BAlO3 (space group C2/m, monoclinic), boron vacancy, in the growth that favours it most; ML-r2SCAN with HSE06 band edges (remark: further charges may be stable); formation energy (E_F = E_g/2): 1.7 eV